Machine-learning estimates, not calculations

{"compound": "PtTe(0001) [R-3m]/TiGe₂(010) [Fddd]", "method": "estimated r2SCAN+rVV10", "work of separation [J/m²]": 0.8}
{"compound": "Ir(110) [Fm-3m]/PtF₄(100) [Fdd2]", "method": "estimated r2SCAN+rVV10", "remark": "this method failed a lab check: work of separation", "work of separation [J/m²]": 2.1}
{"compound": "Pm-3m LaPb3(111) on Im-3m Fe(111)", "method": "estimated r2SCAN+rVV10", "work of separation [J/m²]": 2.3}
{"compound": "Nb₅Se₄(110) [I4/m]/TiSb₂(110) [I4/mcm]", "method": "estimated r2SCAN+rVV10", "work of separation [J/m²]": 1.1}
{"compound": "Pm-3m BaSnO3(100) on P212121 GeF2(011)", "method": "estimated r2SCAN+rVV10", "work of separation [J/m²]": 1.1}
{"compound": "P-4m2 AlGaAs2(100) [zincblende (110)] on Fm-3m PbS(100)", "method": "estimated r2SCAN+rVV10", "work of separation [J/m²]": 0.5}
{"compound": "In(101) [I4/mmm]/ThOS(001) [P4/nmm]", "method": "estimated r2SCAN+rVV10", "remark": "this method failed a lab check: work of separation", "work of separation [J/m²]": 0.5}
{"compound": "P21/c Pd7Se2(10-1) on P21/m ZrS3(001)", "method": "estimated r2SCAN+rVV10", "remark": "this method failed a lab check: work of separation", "work of separation [J/m²]": 0.9}
{"compound": "Fd-3m HfW2(100) on P4/nmm LiOH(001)", "method": "estimated r2SCAN+rVV10", "remark": "this method failed a lab check: work of separation", "work of separation [J/m²]": 1.2}
{"compound": "Ta₃Al₂C(100) [P4₁32]/Pt(100) [Fm-3m]", "method": "estimated r2SCAN+rVV10", "work of separation [J/m²]": 5.5}
{"compound": "PtTe(0001) [R-3m]/Bi₂Te₃(0001) [R-3m]", "method": "estimated r2SCAN+rVV10", "remark": "this method failed a lab check: work of separation", "work of separation [J/m²]": 0.3}
{"compound": "Fm-3m YSe(100) on Fm-3m NbN(100)", "method": "estimated r2SCAN+rVV10", "work of separation [J/m²]": 1.1}
{"compound": "P21/c SrBiO3(010) on Pbcn Rh2S3(001)", "method": "estimated r2SCAN+rVV10", "work of separation [J/m²]": 1.6}
{"compound": "Nb₂C(01−11)–Sr(111) interface", "method": "estimated r2SCAN+rVV10", "remark": "this method has passed no lab check, and failed one on pairs that react", "work of separation [J/m²]": 1.7}
{"compound": "P-421m AgYTe2(001) on I4/mmm Sr4As2O(001)", "method": "estimated r2SCAN+rVV10", "work of separation [J/m²]": 0.7}
{"compound": "LaCd(110) [Pm-3m]/SrRuO₃(010) [Pnma]", "method": "estimated r2SCAN+rVV10", "work of separation [J/m²]": 3.5}
{"compound": "CaCO₃(10−14)–Pb(111) interface", "method": "estimated r2SCAN+rVV10", "remark": "this method failed a lab check: a work of adhesion's change between two substrates", "work of separation [J/m²]": 0.4}
{"compound": "YTaO₄(010)–RuAl(110) interface", "method": "estimated r2SCAN+rVV10", "remark": "this method failed a lab check: a work of adhesion's change between two substrates", "work of separation [J/m²]": 1.2}
{"compound": "TiO₂(101) [I4₁/amd]/BaI₂(001) [Pnma]", "method": "estimated r2SCAN+rVV10", "work of separation [J/m²]": 0.4}
{"compound": "Pm-3m YMg(100) on P-1 HfZrO4(001) [baddeleyite (001)]", "method": "estimated r2SCAN+rVV10", "remark": "this method failed a lab check: work of separation", "work of separation [J/m²]": 3.1}
{"compound": "Y₂Ge₂O₇(100) [P4₃2₁2]/Ge(111) [Fd-3m]", "method": "estimated r2SCAN+rVV10", "work of separation [J/m²]": 1.3}
{"compound": "TaP(001) [I4₁md]/Tm(10-10) [P6₃/mmc]", "method": "estimated r2SCAN+rVV10", "work of separation [J/m²]": 3.7}
{"compound": "P63/mmc WB2(0001) on Pm-3m NdB6(111)", "method": "estimated r2SCAN+rVV10", "work of separation [J/m²]": 3.9}
{"compound": "VRh₃(100) [Pm-3m]/TiB(001) [Pnma]", "method": "estimated r2SCAN+rVV10", "work of separation [J/m²]": 5.2}